Calculated results with some random noise added

With approximate HSE06, we obtain for the first-neighbour pair formed by the Ba_Hf substitutional defect and Mg at a site normally held by Hf in monoclinic HfO2 (remark: the host may rearrange around Ba_Hf–Mg_Hf(0); the host may rearrange around Ba_Hf(0)) a binding energy of the 0 complex of 1.74 eV.